Within ML-HSE06 + SOC, In<sub>x</sub>Ga<sub>1−x</sub>As (x = 0.25)/In<sub>0.125</sub>Al<sub>0.0625</sub>Ga<sub>0.8125</sub>As on GaAs(001) (remark: this method failed a lab check) is found to have a valence band lineup (In<sub>0.25</sub>Ga<sub>0.75</sub>As measured from In<sub>0.125</sub>Al<sub>0.0625</sub>Ga<sub>0.8125</sub>As) of 0.1 eV.

Si0.71875Ge0.21875Sn0.0625/Ga0.96875Sn0.03125 on Si(001) was studied in ML-HSE06 + SOC (remark: this method failed a lab check), where its valence band lineup (Si<sub>0.71875</sub>Ge<sub>0.21875</sub>Sn<sub>0.0625</sub> measured from Ga<sub>0.96875</sub>Sn<sub>0.03125</sub>) equals -0.4 eV.

Within ML-HSE06 + SOC, In<sub>0.1875</sub>Al<sub>0.3125</sub>Ga<sub>0.5</sub>P/GaP on Al<sub>0.5625</sub>Ga<sub>0.4375</sub>P(110) (remark: this method failed a lab check) is found to have a valence band lineup (In<sub>0.1875</sub>Al<sub>0.3125</sub>Ga<sub>0.5</sub>P measured from GaP) of -0.1 eV.

Within ML-HSE06 + SOC, Al<sub>x</sub>Ga<sub>1−x</sub>P (x = 0.3125)/In<sub>x</sub>Ga<sub>1−x</sub>P (x = 0.1875) on InAs(110) (remark: this method failed a lab check) is found to have a valence band lineup (Al<sub>0.3125</sub>Ga<sub>0.6875</sub>P measured from In<sub>0.1875</sub>Ga<sub>0.8125</sub>P) of -0.1 eV.

Within ML-HSE06 + SOC, Zn<sub>x</sub>Cd<sub>1−x</sub>Te (x = 0.625)/Al<sub>0.5</sub>Ga<sub>0.5</sub>As<sub>0.125</sub>Sb<sub>0.875</sub> on Zn<sub>0.75</sub>Cd<sub>0.25</sub>Te(001) (remark: this method failed a lab check) is found to have a valence band lineup (Zn<sub>0.625</sub>Cd<sub>0.375</sub>Te measured from Al<sub>0.5</sub>Ga<sub>0.5</sub>As<sub>0.125</sub>Sb<sub>0.875</sub>) of -0.5 eV.

Within ML-HSE06 + SOC, GaSb/In<sub>0.0625</sub>Al<sub>0.3125</sub>Ga<sub>0.625</sub>Sb on GaSb(001) (remark: this method failed a lab check) is found to have a valence band lineup (GaSb measured from In<sub>0.0625</sub>Al<sub>0.3125</sub>Ga<sub>0.625</sub>Sb) of 0.1 eV.

AlAs<sub>1−x</sub>Sb<sub>x</sub> (x = 0.625)/AlAs on Si<sub>0.75</sub>Ge<sub>0.25</sub>(001) was studied in ML-HSE06 + SOC (remark: this method failed a lab check), where its valence band lineup (AlAs<sub>0.375</sub>Sb<sub>0.625</sub> measured from AlAs) equals 1.0 eV.

Within ML-HSE06 + SOC, AlAs<sub>1−x</sub>P<sub>x</sub> (x = 0.1875)/AlP<sub>1−x</sub>Sb<sub>x</sub> (x = 0.375) on In<sub>0.1875</sub>Al<sub>0.8125</sub>P(001) (remark: this method failed a lab check) is found to have a valence band lineup (AlAs<sub>0.8125</sub>P<sub>0.1875</sub> measured from AlP<sub>0.625</sub>Sb<sub>0.375</sub>) of -0.7 eV.

Within ML-HSE06 + SOC, In0.25Ga0.75P/AlP on GaAs(110) (remark: this method failed a lab check) is found to have a valence band lineup (In<sub>0.25</sub>Ga<sub>0.75</sub>P measured from AlP) of 0.5 eV.

Within ML-HSE06 + SOC, In<sub>0.8125</sub>Ga<sub>0.1875</sub>As<sub>0.8125</sub>Sb<sub>0.1875</sub>/AlAs<sub>0.0625</sub>P<sub>0.75</sub>Sb<sub>0.1875</sub> on GaSb(001) (remark: this method failed a lab check) is found to have a valence band lineup (In<sub>0.8125</sub>Ga<sub>0.1875</sub>As<sub>0.8125</sub>Sb<sub>0.1875</sub> measured from AlAs<sub>0.0625</sub>P<sub>0.75</sub>Sb<sub>0.1875</sub>) of 0.2 eV.

Within ML-HSE06 + SOC, MgS<sub>1−x</sub>Se<sub>x</sub> (x = 0.625)/In<sub>x</sub>Ga<sub>1−x</sub>As (x = 0.125) on GaAs(001) (remark: this method failed a lab check) is found to have a valence band lineup (MgS<sub>0.375</sub>Se<sub>0.625</sub> measured from In<sub>0.125</sub>Ga<sub>0.875</sub>As) of -2.0 eV.

Within ML-HSE06 + SOC, Ge/In<sub>0.125</sub>Al<sub>0.0625</sub>Ga<sub>0.8125</sub>As<sub>0.6875</sub>Sb<sub>0.3125</sub> on Ge(110) (remark: this method failed a lab check) is found to have a valence band lineup (Ge measured from In<sub>0.125</sub>Al<sub>0.0625</sub>Ga<sub>0.8125</sub>As<sub>0.6875</sub>Sb<sub>0.3125</sub>) of 0.1 eV.